# Surrogate-model predictions for materials that may not exist (not first-principles results)

- amorphous Se₀.₄₄Te₀.₃₃As₀.₂₃: ML-r²SCAN with HSE06's shift (remark: a learned potential made the glass; this method failed a lab check) predicted Tauc gap 0.96 eV
- Ba₂ZnN₂ (I4/mmm), substitutional C impurity at the N site, in the growth that favours it most: ML-r²SCAN with HSE06 band edges (remark: further charges may be stable) formation energy with Fermi level in mid gap 3.28 eV
- Ag₂O (100)/SiO₂ (110) (I4̄2d) interface, fit 2: ML-r²SCAN+rVV10 with HSE06 band edges valence offset (film less substrate) 3.17 eV
- Mo3P on 6H-SiC(0001): ML-DFT-r2SCAN interface energy 1.96 J/m²
- amorphous Sn₀.₆₃Sb₀.₂₉Ag₀.₀₈: ML-r²SCAN+rVV10 (remark: a learned potential made the glass) Young's modulus 41.7 GPa
- KNaAgBr₃ (P2₁/m), vacant Br site: ML-DD-RSH-CAM (remark: further charges may be stable) transition level above valence band (0/-1) 4.25 eV
- YCuMo2O9 (P-3): ML-DFT-HSE06 electronic permittivity 4.07
- PtCu₆Ge₂O₉ (Fm3̄m): ML-DFT-r2SCAN bulk modulus 162 GPa